Rough figures, taken from calculations and perturbed at random.

Approximate r2SCAN | lead in silver at 650 K | minimum segregation energy | -0.23 eV
Note on thallium in aluminum at 450 K: minimum segregation energy with approximate r2SCAN is -0.87 eV.
Method: approximate r2SCAN; property: minimum segregation energy; structure: Se in an hcp Co matrix (T = 600 K); value: -0.76 eV.
Approximate r2SCAN minimum segregation energy for bromine in ruthenium at 500 K: -2.07 eV.
With exchange and correlation described by approximate r2SCAN, the minimum segregation energy for bromine in tantalum at 650 K is -2.55 eV.
